Machine-learning estimates, not calculations

Q: What does ML-r2SCAN+rVV10 give for R-3m Y2C(0001) on C2/m NbTe2(20-1)?
A: The ideal work of separation is 2.6 J/m².

Task: estimate the ML-r2SCAN+rVV10 result for Pm-3m YMg(110) on F-43m GaSb(110) (remark: this method failed a lab check: work of separation).
Answer: ideal work of separation 1.83 J/m²